Within ML-DFT-r2SCAN, the interface between crystalline Ir<sub>3</sub>Pt and a-HfSiO<sub>4</sub>, interfacial oxygen 2 nm⁻² (remark: a learned potential made the glass; this method failed a lab check) is found to have an effective workfunction Φ<sub>eff</sub> of 5.81 eV.